Estimated by a model fitted to DFT

According to ML-r²SCAN+rVV10, Ca(001) deposited on rock salt-type MgO(110) (remark: this method failed a lab check: a work of adhesion's change between two substrates) has an ideal work of separation (W_sep) of 1.68 J m-2.